Approximate values from a learned model for possibly hypothetical materials (not simulated directly)

Gd<sub>3</sub>NbO<sub>7</sub> [P-1] | ML-r²SCAN | effective mass of a hole (m*<sub>h</sub>) 3.7 m_e
monolayer BiOCl on Fe(110) | ML-r2SCAN+rVV10 | W<sub>ad</sub> (unrelaxed) 0.65 J/m²
Ac<sub>2</sub>LuGa<sub>14</sub>Cu<sub>2</sub>Pt<sub>2</sub> [Cmmm] | ML-r²SCAN | G-modulus 45.8 GPa
AgPbSCl [Pmma] | ML-HSE06 | predicted band gap 2.32 eV
Ge/GaSb<sub>0.9375</sub>As<sub>0.0625</sub> heterostructure on Si<sub>0.21875</sub>Ge<sub>0.78125</sub>(001) | ML-HSE06 with spin–orbit coupling (remark: this method failed a lab check) | valence band offset of Ge with respect to GaAs<sub>0.0625</sub>Sb<sub>0.9375</sub> -0.46 eV
two-layer FeTeSe<sub>4</sub> | ML-r2SCAN+rVV10 (remark: this method failed a lab check) | work of separation 0.336 J/m²
V<sub>14</sub>H<sub>12</sub>Br<sub>2</sub>O<sub>6</sub> [P2<sub>1</sub>/c] | ML-r2SCAN+rVV10 | effective mass of a hole (m*<sub>h</sub>) 10.6 m_e
Mg4SiGeO8 [C2] | ML-r²SCAN | G-modulus 89 GPa
non-crystalline Si<sub>0.56</sub>Ta<sub>0.4</sub>Ti<sub>0.04</sub>O<sub>1.916</sub>N<sub>0.189</sub> | ML-r²SCAN (remark: a learned potential made the glass) | predicted E<sub>g</sub> including tail states 2.99 eV
(121) CrCuOGeTe<sub>4</sub> surface [I-4] | ML-r2SCAN+rVV10 | surface energy 0.39 J/m²
CdGa2GeAs4 [I-4], (110) surface | ML-r2SCAN+rVV10 | surface energy 0.76 J/m²
Li<sub>2</sub>UPuN<sub>4</sub> [I-4m2] | ML-r²SCAN | predicted band gap 0.52 eV
Ba<sub>2</sub>HF<sub>3</sub> [Pn-3m] | ML-r²SCAN | ε<sub>s</sub> 9.4
Co(0001) on a NaF(001) (rock salt type) substrate | ML-r2SCAN+rVV10 with HSE06 band edges | n-type Schottky barrier 4.14 eV
(1-10) PdGeF<sub>4</sub> surface [P-1], from the bulk band edges | ML-HSE06 | E<sub>vac</sub> − E<sub>VBM</sub> 7.54 eV
Sc<sub>2</sub>S<sub>3</sub> (scandium sesquisulfide) [Fddd], F substituting for S (FS), growth conditions giving the lowest defect formation energy | ML-r2SCAN with HSE06 band edges (remark: further charges may be stable) | formation energy with the Fermi level at midgap 0.13 eV
(110) C<sub>2</sub>H<sub>8</sub>Br<sub>2</sub>CuN<sub>4</sub> surface [C2/c] | ML-r2SCAN+rVV10 | surface energy 0.19 J/m²
Cu<sub>3</sub>(TeO<sub>3</sub>)<sub>2</sub>Cl<sub>2</sub> [C2/m] | ML-r2SCAN+rVV10 | effective mass of a hole (m*<sub>h</sub>) 3.7 m_e
ordered LiGe<sub>0.5</sub>Si<sub>1.5</sub>As<sub>3</sub> [C2], temperature: 300 | ML-r²SCAN | directionally averaged lattice thermal conductivity κ<sub>l</sub> at 300 K for a monoisotopic composition (Peierls–Boltzmann equation, r2SCAN) 7.6 W/(m·K)
Mg<sub>3</sub>Cd<sub>6</sub>Pb<sub>2</sub>Se<sub>9</sub>S<sub>4</sub> [Cmm2] | ML-r2SCANh | ε<sub>s</sub> 10.0
Cr(110) on a RuO<sub>2</sub>(100) (rutile type) substrate | ML-r2SCAN+rVV10 (remark: this method failed a lab check) | work of separation 4.37 J/m²
(001) Zn<sub>2</sub>Ni<sub>3</sub>Ru<sub>3</sub> surface [Pmmm] | ML-r²SCAN | surface energy 1.93 J/m²
Ga(SO<sub>4</sub>)(OH) [C2/c] | ML-r²SCAN | effective mass of a hole (m*<sub>h</sub>) 3.04 m_e
Ti<sub>2</sub>Sn [P4<sub>2</sub>/mnm] | ML-PBEsol | electrical resistivity at 300 K 90 uOhm cm